Calculated results with some random noise added

[approximate hybrid DFT (HSE06)] HfZrO4 (Pc), La on Hf's site next to Ta on Hf's site, an ordered alloy (remark: some electrons of La_Hf–Ta_Hf(-3) may be the host's own; some electrons of La_Hf–Ta_Hf(-4) may be the host's own): transition level above valence band (-3/-4) = 5.05 eV
[approximate hybrid DFT (HSE06)] alpha-Al2O3 (R-3c), hydrogen interstitial adjacent to nitrogen replacing oxygen: transition level above valence band (0/-2) = 6.54 eV
[approximate hybrid DFT (HSE06)] diamond cubic Si (Fd-3m), iron interstitial adjacent to an aluminum substitutional: transition level above valence band (+1/0) = 0.3 eV
[approximate hybrid DFT (HSE06)] quartz (SiO2) (P3221), zirconium replacing silicon adjacent to boron replacing silicon (remark: the host may rearrange around B_Si–Zr_Si(+1)): transition level above valence band (+1/0) = 0.57 eV
[approximate hybrid DFT (HSE06)] monoclinic HfO2, titanium replacing hafnium adjacent to silicon replacing hafnium (remark: some electrons of Si_Hf–Ti_Hf(-3) may be the host's own): transition level above valence band (-2/-3) = 4.92 eV
[approximate hybrid DFT (HSE06)] 4H-SiC, silicon vacancy adjacent to gallium replacing silicon (remark: Ga_Si–v_Si(-1) can rearrange into a lower defect; Ga_Si–v_Si can rearrange into a lower defect): transition level above valence band (-1/-2) = 1.94 eV
[approximate hybrid DFT (HSE06)] fluorite CaF2, hydrogen interstitial adjacent to yttrium replacing calcium (remark: Y_Ca–H_i(+2) is lower with its parts further apart): transition level above valence band (+2/0) = 5.13 eV
[approximate hybrid DFT (HSE06)] A-type La2O3, oxygen vacancy adjacent to a lanthanum vacancy (remark: v_La–v_O(-5) may not be converged): transition level above valence band (-3/-5) = 5.08 eV
[approximate hybrid DFT (HSE06)] tungstenite (WS2) (P63/mmc), nitrogen replacing sulfur: transition level above valence band (0/-1) = 0.5 eV
[approximate hybrid DFT (HSE06)] baddeleyite (ZrO2), yttrium replacing zirconium adjacent to hafnium replacing zirconium: transition level above valence band (+1/0) = 0.32 eV
[approximate hybrid DFT (HSE06)] cubic Y2O3 (Ia-3), oxygen vacancy adjacent to zirconium replacing yttrium: transition level above valence band (0/-1) = 5.05 eV
[approximate hybrid DFT (HSE06)] wurtzite AlN (P63mc), Si on Al's site next to Zn on Al's site (remark: at or just beyond a band edge in HSE06): transition level above valence band (0/-2) = 5.91 eV
[approximate hybrid DFT (HSE06)] zinc-blende InP (F-43m), N on P's site next to P on In's site: transition level above valence band (+2/0) = 0.64 eV
[approximate hybrid DFT (HSE06)] B4 ZnO, hydrogen interstitial adjacent to silicon replacing zinc: transition level above valence band (+3/+1) = 2 eV
[approximate hybrid DFT (HSE06)] zinc-blende SiGe, silicon vacancy adjacent to arsenic replacing silicon, ordered alloy structure (remark: As_Si–v_Si(+1) can rearrange into a lower defect; at or just beyond a band edge in HSE06): transition level above valence band (+2/+1) = 0.17 eV
[approximate hybrid DFT (HSE06)] hexagonal BN, hydrogen interstitial adjacent to boron on the nitrogen site (remark: B_N–H_i(-3) may not be converged; at or just beyond a band edge in HSE06): transition level above valence band (-1/-3) = 5.46 eV